# Neural-network predictions for possibly hypothetical materials (not first-principles results)

* HfTiGa₄Ag₄O₁₂ (C2/m, No. 12): ML-r²SCAN (remark: without LO-TO splitting) top zone-centre optical mode 733 cm⁻¹
* TeSe4 (Cc): ML-r²SCAN (remark: without LO-TO splitting) top zone-centre optical mode 267 cm⁻¹